Values estimated by a neural network for real and hypothetical materials

ML-r2SCAN+rVV10 shifted to the HSE06 gap predicts that Ho4O4S3 in Amm2, no. 38 has an ideal solar cell efficiency for a 0.5 μm thick absorber with direct absorption only of 1.1 %. ML-r2SCAN+rVV10 shifted to the HSE06 gap gives Ra4Ge3Bi2S13 in Cc, no. 9 an ideal solar cell efficiency for a 0.5 μm thick absorber with direct absorption only of 4.5 %. ML-r2SCAN shifted to the HSE06 gap predicts that MgCdGeB2O7 in P21/c, no. 14 has an ideal solar cell efficiency for a 0.5 μm thick absorber with direct absorption only of 0.0 %. ML-r2SCAN+rVV10 shifted to the HSE06 gap predicts that FrInI4 in P21/c, no. 14 has an ideal solar cell efficiency for a 0.5 μm thick absorber with direct absorption only of 1.6 %.